Machine-learning estimates, not calculations

A nearest-neighbor pair of N on the O site and a C_Si substitution in hafnon, HfSiO4 was studied in ML-estimated HSE06, where its association energy for C_Si(0) + N_O(+5) → C_Si–N_O(+5) equals 3.34 eV.

The nearest-neighbour pair of In at a site normally held by Ga and the Mn-on-Ga substitution in zinc-blende GaAs was studied in estimated HSE06, where its binding energy (positive if they attract) (Fermi level at mid-gap) equals 0.03 eV.

Within estimated HSE06, the Re_Si-H_i complex in orthorhombic Si2N2O is found to have a binding energy associated with Re_Si(0) + H_i(0) → Re_Si–H_i(0) of 2.1 eV.

The B-on-Sc substitution and Mo on the Sc sublattice side by side in bixbyite Sc2O3 was studied in surrogate HSE06, where its binding energy in the neutral charge state equals 0.5 eV.

The As_B-W_B pair in cubic BAs (F-43m) was studied in surrogate HSE06, where its equilibrium binding energy at mid-gap equals 0.08 eV.

An Y_Ga substitution paired with an O_i interstitial in wurtzite GaN was studied in surrogate HSE06, where its pair binding energy for a Fermi level at mid-gap equals 0.54 eV.

The first-neighbour pair formed by K occupying one Ge site and one P atom in place of a host Ge atom in zinc-blende SiGe (an ordered alloy) was studied in estimated HSE06, where its energy gain upon K_Ge(-1) + P_Ge(+1) → K_Ge–P_Ge(0) equals 0.94 eV.

C substituting for As with the S-on-As substitution as its nearest neighbour in zinc-blende AlAs (F-43m) was studied in ML-HSE06, where its binding energy (positive if they attract) (C_As(-1) + S_As(+1) → C_As–S_As(0)) equals 0.36 eV.

The F_O substitutional defect next to one Li atom in an interstitial position in monoclinic HfO2 (P21/c) was studied in estimated HSE06, where its neutral binding energy equals 0.73 eV.

The Co_i defect immediately neighbouring the Li-on-Al substitution in wurtzite AlN (P63mc) was studied in surrogate HSE06, where its binding energy in the neutral charge state equals 6.44 eV.

The C_Ti-Zn_Ti complex in anatase TiO2 was studied in surrogate HSE06, where its binding energy, neutral complex from neutral partners equals 0.82 eV.

Re on Mo's site next to Sn on Mo's site in bulk 2H-MoS2 was studied in surrogate HSE06, where its binding energy of the neutral pair equals 1.2 eV.

Within ML-predicted HSE06, In on La's site next to S on O's site in hexagonal La2O3 is found to have a fixed-charge binding energy (q = +4) of 1.28 eV.

Within surrogate HSE06, C on Hf's site next to interstitial H in HfZrO4 (Pc) (an ordered alloy) is found to have a binding energy (positive if they attract) (between neutral defects) of 2.36 eV.

Within estimated HSE06, Pd in place of one Si atom paired with a Cr interstitial in silicon is found to have a binding energy of the neutral pair of 1.64 eV.

Substitutional beryllium on the indium sublattice next to substitutional carbon on the phosphorus sublattice in zinc-blende InP was studied in ML-estimated HSE06, where its complex binding energy for total charge +2 equals 0.4 eV.

One B atom in place of a host Sr atom and Zr at a site normally held by Ti side by side in tetragonal SrTiO3 was studied in surrogate HSE06, where its defect-pair binding energy for B_Sr(+1) + Zr_Ti(0) → B_Sr–Zr_Ti(+1) equals 0.13 eV.

Within estimated HSE06, Cd at a Si site paired with I replacing an O atom in α-quartz SiO2 (P3221) is found to have a binding energy evaluated at the valence band's top of 4.43 eV.

Interstitial H next to interstitial N in diamond-cubic Ge was studied in ML-estimated HSE06, where its complex binding energy for total charge 0 equals 2.24 eV.

Within ML-estimated HSE06, Sb occupying one La site immediately neighbouring Sc at a site normally held by Al in rhombohedral LaAlO3 is found to have a binding energy (positive if they attract) (between neutral defects) of 0.25 eV.

Within surrogate HSE06, an Al atom occupying a Ce site next to a Ge_Ce substitution in ceria (CeO2) is found to have an energy lowering upon pairing, Al_Ce(+1) + Ge_Ce(+1) → Al_Ce–Ge_Ce(+2) of 0.66 eV.

Within estimated HSE06, Ni on the C sublattice directly beside the Be-on-Si substitution in 4H-SiC (P63mc) is found to have a fixed-charge binding energy (q = +2) of 3.48 eV.

The Cd_Al-Sc_Al complex in α-Al2O3 was studied in ML-estimated HSE06, where its energy released by the reaction Cd_Al(+1) + Sc_Al(0) → Cd_Al–Sc_Al(+1) equals 0.26 eV.

Substitutional N on the O site and Ag substituting for Ga on neighbouring sites in β-Ga2O3 was studied in ML-estimated HSE06, where its binding energy associated with Ag_Ga(0) + N_O(+2) → Ag_Ga–N_O(+2) equals 2.56 eV.

Within ML-HSE06, a complex of strontium in place of one silicon atom and an iron interstitial in β-Si3N4 is found to have a binding energy of the neutral pair of 3.81 eV.

A complex of substitutional N on the O site and interstitial Cr at nearest-neighbour separation in m-ZrO2 was studied in surrogate HSE06, where its binding energy (positive if they attract) (Fermi level at the conduction band's bottom) equals 0 eV.

The In_Ge-F_i complex in rutile GeO2 was studied in estimated HSE06, where its reaction energy gain for In_Ge(-1) + F_i(+1) → In_Ge–F_i(0) equals 0.77 eV.

A vacancy left by a missing O atom and the Cu-on-Mg substitution on neighbouring sites in rock-salt MgO was studied in ML-HSE06, where its energy gain upon Cu_Mg(0) + v_O(+2) → Cu_Mg–v_O(+2) equals 0.63 eV.

A La_W substitution beside substitutional Ag on the W sublattice in bulk 2H-WSe2 was studied in ML-predicted HSE06, where its binding energy (positive if they attract) (Ag_W(0) + La_W(+1) → Ag_W–La_W(+1)) equals 1.14 eV.